Machine-learning estimates for known or invented materials:

In0.0625Ga0.9375As0.6875P0.3125/InP1−xAsx (x = 0.25) heterojunction (substrate: GaAs(001)) by ML-HSE06 with spin–orbit coupling → predicted second layer's gap 1.11 eV
Si1−xGex (x = 0.25)/Si1−xGex (x = 0.5625) heterojunction (substrate: Si0.25Ge0.75(001)) by ML-HSE06 with spin–orbit coupling → predicted second layer's gap 0.86 eV
InxAl1−xN (x = 0.25)/AlN heterojunction (substrate: GaN(10−10)) by ML-HSE06 with spin–orbit coupling → predicted second layer's gap 4.85 eV
In0.375Ga0.625As0.0625Sb0.9375/In0.375Ga0.625As0.375Sb0.625 heterojunction (substrate: GaSb(001)) by ML-HSE06 with spin–orbit coupling → predicted second layer's gap 0.255 eV
InAs0.75P0.0625Sb0.1875/Hg0.3125Cd0.6875S0.625Se0.375 on GaSb(110) by ML-HSE06 with spin–orbit coupling → predicted second layer's gap 1.03 eV
Hg0.625Zn0.375Se0.0625Te0.9375/MgSe1−xTex (x = 0.625) heterojunction (substrate: ZnTe(001)) by ML-HSE06 with spin–orbit coupling → predicted second layer's gap 2.74 eV
AlxGa1−xAs (x = 0.9375)/InP heterojunction (substrate: In0.3125Ga0.6875As(001)) by ML-HSE06 with spin–orbit coupling → predicted second layer's gap 1.41 eV
HgxMg1−xSe (x = 0.0625)/In0.5625Al0.125Ga0.3125As heterojunction (substrate: InP(001)) by ML-HSE06 with spin–orbit coupling → predicted second layer's gap 0.78 eV
Si/Al0.3125Ga0.6875As0.875P0.125 heterojunction (substrate: Si(110)) by ML-HSE06 with spin–orbit coupling → predicted second layer's gap 1.14 eV
In0.1875Al0.0625Ga0.75As/GaAs1−xSbx (x = 0.5) heterojunction (substrate: InP(001)) by ML-HSE06 with spin–orbit coupling → predicted second layer's gap 0.74 eV
GaAs0.9375Sb0.0625/GaAs on GaAs(001) by ML-HSE06 with spin–orbit coupling → predicted second layer's gap 1.30 eV
Ge/Si0.53125Ge0.46875 on GaAs(110) by ML-HSE06 with spin–orbit coupling → predicted second layer's gap 0.92 eV